Approximate values from a learned model (not simulated directly).

We ran an ML model of a learned potential on amorphous Si93Y7 oxide and found that its density is 2.3 g/cm³.
We ran ML-r²SCAN on Mn in Cu at 800 K and found that its free energy of segregation to grain boundaries is -0.2 eV.
When a Se-site vacancy in BaGe3Se4 in Pm, monoclinic is calculated with ML-r2SCAN+rVV10 with HSE06 band edges (remark: further charges may be stable), the transition level above valence band (0/-1) is 0.9 eV.
When the Ti impurity in Cu at T = 500 K is calculated with ML-r²SCAN, the free energy of segregation to grain boundaries is -0.5 eV.
We ran ML-r²SCAN on amorphous Sr17.5Si15.8Al9.4O45.9N11.5 (remark: a learned potential made the glass) and found that its formation energy is -2.8 eV/atom.
We ran ML-r2SCAN+rVV10 with HSE06 band edges on a P-1 In4Sn3O12(001)/Fm-3m Li2O(111) heterostructure, coincidence cell 2 and found that its valence offset (film less substrate) is -1.2 eV.
We ran an ML model of a learned potential on amorphous Al20.4Y10.4Si7.7O61.5 and found that its density is 3.5 g/cm³.
We ran ML-r2SCAN+rVV10 with HSE06 band edges on Ca incorporated on the Sb sublattice in ZnSnSbAs in Cc, monoclinic (optimal growth conditions for forming the defect) (remark: further charges may be stable) and found that its formation energy with Fermi level in mid gap is 2.0 eV.
We ran ML-HSEsol on Mg2CdO2I2 in C2/m, monoclinic and found that its static dielectric constant is 11.
When Na2MnPt3 in R-3m, rhombohedral is calculated with ML-r²SCAN, the plasma frequency is 3.6 eV.
We ran ML-r²SCAN on LiGaGeP4O14 in R3m, rhombohedral and found that its mean electron effective mass is 0.5 electron masses.
When the (0001) surface of UZr2S6 in P-31m, trigonal (from the bulk band edges) is calculated with ML-HSE, the ionization potential is 6.7 eV.